These calculated values have been blurred a little, so none is exact.

Using approximate DFT-r2SCAN, we find that the upper bound on the migration barrier (within the (0 0 1) plane) for molybdenum hopping between interstitial positions in rutile GeO2 (P42/mnm, +5 charge state, unpaired electrons: 1) (remark: r2SCAN's barrier changed by +0.49 eV from the smaller supercell to the larger, so it may not be converged in the cell's size) is about 2.42 eV.
With exchange and correlation described by approximate DFT-r2SCAN, the upper bound on the migration barrier (in all three dimensions) for calcium hopping between interstitial positions in polar orthorhombic HfO2 (Pca21, +2 charge state) (remark: r2SCAN's barrier changed by +0.47 eV from the smaller supercell to the larger, so it may not be converged in the cell's size) is about 3.18 eV.
For Br migration by the interstitial mechanism in La2O3 (P-3m1, hexagonal, charge -1), approximate DFT-r2SCAN gives the upper bound on the migration barrier (in all three dimensions) as about 2.32 eV.
Modelling germanium hopping between interstitial positions in θ-Al2O3 (C2/m, +4 charge state) (remark: In r2SCAN a form with the displaced host atom further from the guest, or the host further rearranged, lies up to 0.2 eV below the lowest compact form) with approximate DFT-r2SCAN, one finds that the upper bound on the migration barrier (in all three dimensions) is 3.5 eV.
We report the approximate DFT-r2SCAN upper bound on the migration barrier (in all three dimensions) for Pt migration by the interstitial mechanism in GeO2 (P3121, α-quartz, charge 0) as about 1.7 eV.
In approximate DFT-r2SCAN, the upper bound on the migration barrier (in all three dimensions) associated with vanadium hopping between interstitial positions in corundum Al2O3 (R-3c, +2 charge state, unpaired electrons: 3) is 3.39 eV.
Approximate DFT-r2SCAN puts the upper bound on the migration barrier (in all three dimensions) for V(Be)-mediated Cd(Be) diffusion in wurtzite BeO (P63mc, -2 charge state) at 2.30 eV.
For gold hopping between interstitial positions in zinc-blende AsB (F-43m, -1 charge state), approximate DFT-r2SCAN gives the upper bound on the migration barrier (in all three dimensions) as about 1.4 eV.
Note on V(Y)-mediated Fe(Y) diffusion in rhombohedral FOY (R-3m, -3 charge state, unpaired electrons: 5): upper bound on the migration barrier (in all three dimensions) with approximate DFT-r2SCAN is 4.00 eV.
The approximate DFT-r2SCAN value of the upper bound on the migration barrier (in all three dimensions) for titanium hopping between interstitial positions in rutile O2Sn (P42/mnm, +4 charge state) (remark: The lowest form's or the saddle's largest moves, in the smaller cell and then in HSE06, add up to over 0.8 Å, so HSE06's value is less sure) is about 2.05 eV.
Density functional theory with approximate DFT-r2SCAN puts the upper bound on the migration barrier (in all three dimensions) for argon hopping between interstitial positions in α-quartz GeO2 (P3121, neutral) at about 0.58 eV.
This section concerns hydrogen hopping between interstitial positions in wurtzite BeO (P63mc, -1 charge state), whose upper bound on the migration barrier (in all three dimensions) in approximate DFT-r2SCAN is about 2.1 eV.
For germanium hopping between interstitial positions in ordered ferroelectric HfO4Zr (Pc, neutral), we find the approximate DFT-r2SCAN upper bound on the migration barrier (within the (0 1 0) plane) to be about 1.31 eV.
The approximate DFT-r2SCAN result for the upper bound on the migration barrier (in all three dimensions) of Zr migration by the interstitial mechanism in SiO2 (P3221, α-quartz, charge +2, unpaired electrons: 2) is about 1.38 eV.
We report the approximate DFT-r2SCAN upper bound on the migration barrier (in all three dimensions) for palladium hopping between interstitial positions in polar orthorhombic HfO2 (Pca21, neutral) as 2.18 eV.
Note on Sn migration by the interstitial mechanism in ZrO2 (P21/c, monoclinic, charge +4): upper bound on the migration barrier (in all three dimensions) with approximate DFT-r2SCAN is 2.4 eV.
